Estimated by a model fitted to DFT

At the ML-estimated HSE06 level, Li occupying one C site and N at an interstitial site side by side in 4H-SiC (remark: shallow levels aren't counted) shows a +2/+1 level relative to the VBM of 0.74 eV.

According to ML-r2SCAN, interstitially diffusing S carrying total charge +2 in AlN (wurtzite) has a hopping barrier for long-range diffusion of 1.72 eV.

According to ML-estimated HSE06, the Mn-on-Hf substitution immediately neighbouring Fe on the Hf sublattice in HfO2 (Pca21) has an energy gain upon Fe_Hf(-1) + Mn_Hf(-1) → Fe_Hf–Mn_Hf(-2) of 0.02 eV.

According to estimated HSE06, a complex of the Cd_Hf substitutional defect and Ta at a site normally held by Hf at nearest-neighbour separation in HfZrO4 (Pc) (an ordered alloy) (remark: shallow levels aren't counted) has a transition level above valence band (-1/-2) of 5 eV.

According to ML-predicted HSE06, the first-neighbour pair formed by substitutional Sn on the Al site and Cl substituting for O in α-Al2O3 (remark: shallow levels aren't counted) has a +2/0 level, VBM-referenced of 5.12 eV.

According to ML-estimated HSE06, a V_Si vacancy next to a Cu interstitial in diamond cubic Si (Fd-3m) (remark: shallow levels aren't counted) has an energy of the 0/-1 transition below the conduction band bottom of 0.48 eV.

According to estimated HSE06, the nearest-neighbour configuration of interstitial O and F occupying one O site in monoclinic ZrO2 (P21/c) has a pair binding energy at total charge +1 of 0.06 eV.